Estimated by a model fitted to DFT

ML-predicted HSE06 predicts that O on C's site next to interstitial Na in diamond (C) has an energy released by the reaction O_C(+1) + Na_i(+1) → O_C–Na_i(+2) of -0.11 eV. surrogate HSE06 gives iron substituting for gallium paired with yttrium substituting for gallium in wurtzite GaN a charge-conserving binding energy for Fe_Ga(0) + Y_Ga(0) → Fe_Ga–Y_Ga(0) of 0.07 eV. ML-HSE06 gives a nearest-neighbor pair of magnesium at a gallium site and cadmium replacing a gallium atom in zinc-blende GaSb (F-43m) a neutral-state association energy of -0.05 eV. ML-estimated HSE06 predicts that Nb on the Zn sublattice as a nearest neighbour of one Cl atom in an interstitial position in wurtzite ZnO (P63mc) has a neutral complex dissociation energy of -0.2 eV. ML-estimated HSE06 predicts that the P_Si-Zn_Si complex in α-quartz SiO2 has a fixed-charge binding energy for P_Si(+1) + Zn_Si(-2) → P_Si–Zn_Si(-1) of 2.47 eV. surrogate HSE06 gives a complex of C substituting for Hf and K substituting for Zr in Hf0.5Zr0.5O2 in hafnia's polar orthorhombic form, with Hf and Zr in alternate (001) planes a neutral binding energy of 2.26 eV. ML-estimated HSE06 gives the As_N substitutional defect directly beside Ti on the Al sublattice in wurtzite AlN (P63mc) a reaction energy gain for As_N(+1) + Ti_Al(+1) → As_N–Ti_Al(+2) of -0.23 eV. estimated HSE06 predicts that Zn on the Y sublattice adjacent to Ta on the Y sublattice in bixbyite Y2O3 has a binding energy with the Fermi level at the conduction band's bottom of 0.26 eV. surrogate DFT-HSE06 predicts that O at an interstitial site adjacent to vanadium at an interstitial site in diamond cubic elemental silicon has a binding energy (positive if they attract) (O_i(0) + vanadium_i(+2) → O_i–vanadium_i(+2)) of 0.58 eV. ML-predicted HSE06 gives a nearest-neighbor pair of K at a Hf site and a F atom occupying an O site in monoclinic HfO2 (P21/c) an equilibrium binding energy at mid-gap of 1.47 eV. surrogate HSE06 gives Ca substituting for Sn paired with Sr on the Sn sublattice at nearest-neighbour distance in rutile SnO2 a fixed-charge binding energy (q = +1) of 1.82 eV. estimated HSE06 gives a complex of Br on the O site and Se on the O site in rutile GeO2 (P42/mnm) a binding energy (positive if they attract) (Br_O(+1) + Se_O(+2) → Br_O–Se_O(+3)) of -0.07 eV.